ML-r2SCAN predicts that monoclinic intermetallic CaAu2Mg2 (C2/m, No. 12) has an elastic constant C12 of 49 GPa.
ML-r2SCAN gives LiSr3TaO6 (C2/c) an elastic constant C12 of 66 GPa.
ML-r2SCAN gives tetragonal intermetallic BaRhAuGa2 (P4/nmm, No. 129) an elastic constant C12 of 49 GPa.
ML-r2SCAN gives rhombohedral titanium iridium silicide Ti2Ir3Si2 (R3m, No. 160) an elastic constant C12 of 181 GPa.
ML-r²SCAN+rVV10 predicts that tetragonal thallium tin sulfide Tl2SnS5 (I4/mcm, No. 140) has an elastic constant C12 of 20 GPa.
ML-r²SCAN+rVV10 gives tetragonal Gd2V3Sb7As2 (P4mm, No. 99) an elastic constant C12 of 54 GPa.
ML-r²SCAN+U gives rhombohedral Ni3TiSb2(PO4)6 (R3, No. 146) an elastic constant C12 of 66 GPa.
ML-r²SCAN+rVV10 predicts that monoclinic BiCaS2I (C2/m, No. 12) has an elastic constant C12 of 20 GPa.
ML-r²SCAN+U gives tetragonal lanthanum cobalt aluminum oxide LaCo2AlO5 (P-4m2, No. 115) an elastic constant C12 of 118 GPa.
ML-r2SCAN gives orthorhombic intermetallic Y2Cu5Zn5 (Pmmm, No. 47) an elastic constant C12 of 74 GPa.
ML-r²SCAN+rVV10 gives monoclinic ZnAlSbTe (Cc, No. 9) an elastic constant C12 of 29 GPa.
ML-r²SCAN+U gives orthorhombic nickel aluminum oxide Ni5Al2O8 (Immm, No. 71) an elastic constant C12 of 132 GPa.